| Formula | Space group | System | Functional | Remark | Ionization energy [eV] |
|---|---|---|---|---|---|
| (001) Al21P26Sc3Si2 surface | C2 | from the bulk band edges | ML-DFT-HSE06 | - | 5.33 |
| (11-2) CaMg2Te3 surface | C2/m | from the bulk band edges | ML-r2SCAN+rVV10 | - | 4.90 |
| (100) Ga2O9Y2Yb2 surface | P2_1/c | from the bulk band edges | ML-DFT-HSE06 | - | 7.00 |
| TlPa3O8 | P63/mmc | (10-13) surface, from the bulk band edges | ML-DFT-r2SCAN | - | 5.96 |
| (10-10) Au3Cr7O12 surface | P-31m | from the bulk band edges | ML-r2SCAN+U | - | 5.20 |
| (210) strontium selenate surface | Pnma | from the bulk band edges | ML-DFT-HSE06 | - | 9.26 |
| (110) O6RbSbU surface | P4_1 | from the bulk band edges | ML-DFT-HSE06 | - | 7.22 |
| (102) B4Gd2O11Sr2 surface | P-1 | from the bulk band edges | ML-DFT-r2SCAN | - | 5.99 |
| Dy3CoGaS7 | P63 | (11-20) surface, from the bulk band edges | ML-r2SCAN+rVV10 | 4f levels left out | 4.42 |
| (210) gamma-trilithium vanadate surface | - | from the bulk band edges | ML-DFT-HSE06 | - | 7.88 |
| (001) O12PbSnTa4 surface | Pm | from the bulk band edges | ML-DFT-HSE06 | - | 5.86 |
| (111) CaFS surface | C2/m | from the bulk band edges | ML-DFT-r2SCAN | - | 4.88 |
| (001) AgO2Y surface | P2_12_12_1 | from the bulk band edges | ML-DFT-HSE06 | - | 5.93 |
| (0001) barium fluorotitanate surface | R-3 | from the bulk band edges | ML-DFT-r2SCAN | - | 9.79 |
| (110) ordered Mg0.125Cd0.875S surface | F-43m | from the bulk band edges | ML-r2SCAN+rVV10 | - | 6.42 |
| (12-1) yttrium digermanate surface | P2_1/m | from the bulk band edges | ML-DFT-r2SCAN | - | 7.55 |
| (105) iron(III) arsenate surface | I-4 | from the bulk band edges | ML-DFT-r2SCAN | - | 9.20 |
| (010) GePd3PtS8Zn2 surface | Cm | from the bulk band edges | ML-r2SCAN+rVV10 | - | 5.73 |
| (103) ordered Mg0.2Cd0.8O surface | I-4 | from the bulk band edges | ML-DFT-HSE06 | - | 6.52 |
| (010) NaO8Ta3 surface | C2/c | from the bulk band edges | ML-DFT-HSE06 | - | 8.88 |
| (0001) Ge3La2PbS16Y6 surface | P-3 | from the bulk band edges | ML-r2SCAN+rVV10 | - | 5.35 |
| (103) C3H8N2O6Zn surface | P2_12_12_1 | from the bulk band edges | ML-DFT-HSE06 | - | 7.67 |
| (131) GePtS surface | Pca2_1 | from the bulk band edges | ML-DFT-r2SCAN | - | 5.73 |
| BaCd2Sb2 | P42/m | (101) surface, from the bulk band edges | ML-DFT-r2SCAN | - | 3.75 |